Surrogate-model predictions

When a nearest-neighbor pair of a vacant O site and substitutional Lu on the Hf sublattice in ferroelectric orthorhombic HfO2 is calculated with ML-estimated HSE06, the pair binding energy for a Fermi level at the host's own trapped hole's level is 0.36 eV. We ran surrogate HSE06 on vacancy-mediated Ge diffusion in ZnS (F-43m) (zinc-blende, on Zn's site, paired with a vacancy of Zn, charge 0) and found that its migration barrier is 1.93 eV. When Ta substituting for Ga beside Al in place of one Ga atom in zinc-blende GaAs is calculated with estimated HSE06 (remark: shallow levels aren't counted), the +1/0 thermodynamic level (from VBM) is 0.92 eV. When the 1NN complex of Ca on the Mo sublattice with Co at an interstitial site in bulk 2H-MoS2 is calculated with estimated HSE06, the binding energy of the neutral pair is 1.88 eV. When a complex of Si on the B sublattice and Ga on the N sublattice at nearest-neighbour separation in h-BN is calculated with estimated HSE06, the binding energy (positive if they attract) (Ga_N(-2) + Si_B(-1) → Ga_N–Si_B(-3)) is 0.67 eV. We ran surrogate HSE06 on the Se_P-K_i complex in zinc-blende InP (F-43m) and found that its binding energy (attraction positive) for Se_P(+1) + K_i(+1) → Se_P–K_i(+2) is -0.37 eV. When W at a site normally held by Ga as a nearest neighbour of Si at a site normally held by Ga in wurtzite GaN (P63mc) is calculated with estimated HSE06, the equilibrium binding energy at the conduction band's bottom is 0.13 eV. We ran ML-HSE06 on Pt substituting for C paired with a Cl atom at an interstitial site in cubic diamond (C) (remark: shallow levels aren't counted) and found that its transition level above valence band (+1/0) is 1.97 eV. When the V_C-Co_i complex in 4H-SiC is calculated with ML-HSE06 (remark: shallow levels aren't counted), the E(+1/0) − E_VBM is 1.73 eV. When vacancy-mediated As diffusion in La2O3 (P-3m1) (hexagonal, on O's site, paired with a vacancy of O, charge +3) is calculated with surrogate r2SCAN, the diffusion barrier is 1.72 eV. When Hf in interstitial configuration [+4] in ZrSiO4 (zircon-type) is calculated with surrogate HSE06, the energy barrier for diffusion (excluding formation) is 1.18 eV. We ran ML-estimated HSE06 on Lu in place of one B atom paired with P substituting for B in cubic BAs (F-43m) and found that its binding energy of the 0 complex is 0.19 eV. We ran estimated HSE06 on hafnium replacing a beryllium atom next to a nickel interstitial in α-BeO and found that its binding energy of the +4 complex is -2.67 eV. We ran ML-HSE06 on one Al atom in place of a host Zn atom directly beside a vacancy on the Se sublattice in zinc-blende ZnSe (F-43m) and found that its energy gain upon Al_Zn(+1) + v_Se(+2) → Al_Zn–v_Se(+3) is -0.83 eV. We ran ML-HSE06 on the nearest-neighbour pair of interstitial H and a single Cr interstitial in rock-salt MgO and found that its binding energy for all-neutral constituents is 2.31 eV. When a vacant Si site next to the Sn-on-Si substitution in HfSiO4 (I41/amd) is calculated with ML-estimated HSE06, the complex binding energy, Sn_Si(0) + v_Si(-4) → Sn_Si–v_Si(-4) is 0.25 eV. When interstitial Na atoms carrying total charge +1 in GaP (F-43m) (zinc-blende) is calculated with estimated r2SCAN, the diffusion barrier is 1.02 eV. We ran surrogate HSE06 on Mn on Sc's site next to a vacancy of O in C-type Sc2O3 (remark: shallow levels aren't counted) and found that its transition level above valence band (+3/+2) is 1.09 eV. When the Te_Si-Co_i complex in diamond cubic Si (Fd-3m) is calculated with surrogate HSE06 (remark: shallow levels aren't counted), the ε(+3/+2) above the valence band maximum is 0.13 eV. When a complex of a B_Ti substitution and a H_i interstitial in anatase TiO2 (I41/amd) is calculated with ML-predicted HSE06 (remark: shallow levels aren't counted), the +1/0 level relative to the VBM is 0.78 eV. When Bi on Si's site next to Nb on Si's site in zinc-blende SiGe (F-43m) (an ordered alloy) is calculated with ML-estimated HSE06, the binding energy for E_F pinned at mid-gap is 0.1 eV. We ran ML-estimated HSE06 on Fe on Ga's site next to Zn on Ga's site in crystalline InGaZnO4, with Ga and Zn ordered in rows (remark: shallow levels aren't counted) and found that its (0/-1) level measured from the valence band maximum is 0.91 eV. We ran ML-estimated HSE06 on the nearest-neighbour configuration of Ti occupying one Y site and one Sc atom in place of a host Y atom in bixbyite Y2O3 and found that its neutral binding energy is 0.13 eV. We ran estimated HSE06 on the Zn-on-Zr substitution next to the Zn_Zr substitutional defect in monoclinic ZrO2 (P21/c) (remark: shallow levels aren't counted) and found that its E_C − ε(0/-1) is 3.95 eV. We ran estimated HSE06 on Cu substituting for Zn and the Ga_O substitutional defect side by side in wurtzite ZnO (P63mc) (remark: shallow levels aren't counted) and found that its ε(+1/-1) − E_V is 1.87 eV. We ran surrogate HSE06 on the first-neighbour pair formed by a single F atom replacing O and the Ag_Ga substitutional defect in β-Ga2O3 and found that its binding energy (Fermi level at the host's own trapped hole's level) is 0.21 eV. We ran surrogate HSE06 on Ge substituting for Ga next to a vacancy on the Ga site in In0.5Ga0.5As, with In and Ga in alternate (001) planes (the real alloy is mostly random) (remark: shallow levels aren't counted) and found that its (0/-1) level measured from the valence band maximum is 0.06 eV. When Li hopping via vacancies in GaSb (F-43m) (zinc-blende, on Ga's site, paired with a vacancy of Ga, charge -3) is calculated with estimated HSE06, the energy barrier for diffusion (excluding formation) is 1.71 eV. We ran ML-predicted r2SCAN on As_O + V_O complex with charge +1 in Al2O3 (C2/m) (θ-phase) and found that its rate-limiting migration barrier is 3.33 eV. When a vacancy of O next to interstitial Fe in quartz-type GeO2 is calculated with surrogate HSE06, the binding energy (positive if they attract) (between neutral defects) is 0.5 eV. We ran ML-estimated r2SCAN on interstitial Co atoms [0] in Ge (diamond-cubic) and found that its hopping barrier for long-range diffusion is 0.14 eV. When a nearest-neighbor pair of an oxygen atom at an interstitial site and substitutional sodium on the silicon sublattice in α-quartz SiO2 is calculated with estimated HSE06, the binding energy with the Fermi level at the conduction band's bottom is -4.64 eV.